Crystal & Symmetry & System & Functional & Remark & Result \\
\hline
KFe4N4 & Cmmm & neutral N vacancy (VN), N-rich & ML-DFT-r2SCAN & - & formation energy 1.3 eV \\
PtSnSe3 & C2/m & - & ML-r2SCAN+rVV10 & without LO-TO splitting & highest zone-center phonon 256 cm⁻¹ \\
amorphous Ga0.11Ge0.1Si0.04S0.75 & - & - & ML-r2SCAN+D3 & a learned potential made the glass & predicted gap without tail states 2.0 eV \\
YGeF7 & P21/c & - & ML-DFT-r2SCAN & - & formation energy -3.5 eV per atom \\